Learned estimates of DFT results (not calculations)

Compound & Symmetry & System & Method & Remark & Result \\
\hline
NbN(100) [Fm-3m] on top of GaPO4(0001) [P3121] & - & - & ML-r2SCAN+rVV10 with HSE06 band edges & this method failed a lab check & barrier height ΦBn 2.0 eV \\
C13H11FeNO & P2/c & - & ML-r2SCAN+rVV10 & - & conduction-band effective mass 7 m0 \\
Ag10Ge3S11 & P-1 & - & ML-DFT (r2SCAN) & - & hole effective mass mp* 2.4 m0 \\
tetragonal RbNbF6(001) & P42/mcm & - & ML-DFT (r2SCAN) & - & ionisation energy 9.4 eV \\
film of Ga(100) [Cmce] on GeS(001) [Pnma] & - & - & ML-r2SCAN+rVV10 & this method failed a lab check & work of separation 0.5 J/m² \\
CuAl on AlGaN2(10-10) & - & - & ML-r2SCAN with HSE06 band edges & this method failed a lab check & barrier height ΦBn 1.8 eV \\
orthorhombic CaSnMo3O10 & Pbcm & - & ML-r2SCAN+U & - & conduction-band effective mass 1.7 m0 \\
monoclinic Sc4NbN5(31-2) & C2/m & - & ML-DFT (r2SCAN) & - & electron work function 2.3 eV \\
Pt(001)/HfC(110) & - & - & ML-r2SCAN+rVV10 & this method failed a lab check & work of separation 5.1 J/m² \\
orthorhombic Mg3SnP2Se2(010) & Pmc21 & - & ML-r2SCAN+rVV10 & - & ionisation energy 5.6 eV \\
monolayer α-In2Se3 (octahedral In down) on 1T-TaS2 & - & - & ML-r2SCAN+rVV10 & - & rigid work of separation 0.3 J/m² \\
trigonal Sr3MgSi5O14(11-21) & P321 & - & ML-DFT (r2SCAN) & - & surface energy σ 1.2 J/m² \\
non-crystalline ZrTaNbGeOx (Zr:Ta:Nb:Ge = 57:18:16:9) & - & - & ML-r2SCAN with HSE06's shift & a learned potential made the glass; this method failed a lab check & predicted Tauc band gap 4.5 eV \\
non-crystalline SnHfSrOx (Sn:Hf:Sr = 73:22:5) & - & - & ML-DFT (r2SCAN) & a learned potential made the glass & dielectric constant κ (static) 15 \\
trigonal InRhVO6 & P3m1 & - & ML-DFT (r2SCAN) & - & ΔHf -1.7 eV/atom \\
KNd2NbO6 & P21/c & - & ML-DFT (r2SCAN) & - & clamped-ion permittivity ε∞ computed with the r2SCAN functional 4.1 \\
HfO2 with a Co3Rh overlayer & - & - & ML-DFT (r2SCAN) & a learned potential made the glass & unrelaxed work of adhesion 1.9 J/m² \\
3C-AlN & - & nitrogen-on-aluminum antisite defect & ML-r2SCAN with HSE06 band edges & further charges may be stable & (0/−) level relative to the valence band maximum 3.0 eV \\
Mg2Mn3Nb3Ni3Ir & P3121 & - & ML-DFT (r2SCAN) & - & predicted Eg 0.0 eV \\
PuMgZnCuO6 & P-1 & - & ML-DFT (r2SCAN) & - & conduction-band effective mass 6 m0 \\
Si0.15625Ge0.71875Sn0.125/Si1−xSnx (x = 0.09375) heterojunction (substrate: Ge(110)) & - & - & ML-HSE06 + SOC & this method failed a lab check & valence band offset ΔEv (positive if lower in Si0.90625Sn0.09375) 0.6 eV \\
SnC & P63mc & C migration by the vacancy mechanism, charge: -3, path: the easiest & ML-r2SCAN on a learned potential's paths & - & E_mig 2.8 eV \\
trigonal KScCr2O8 & P-3m1 & - & ML-DFT (r2SCAN) & - & G-modulus 21 GPa \\
non-crystalline B-Al-O-N (cation ratio B:Al = 92:8, N/(N+O) = 0.15) & - & - & ML-r2SCAN+rVV10 & a learned potential made the glass & material density 2.0 g/cm^3 \\